Surrogate-model predictions

baddeleyite-type hafnium oxide, oxygen-magnesium pair (O<sub>i</sub>–Mg<sub>Hf</sub>) by surrogate HSE06 hybrid DFT → binding energy (positive if they attract) (between neutral defects) 1.41 eV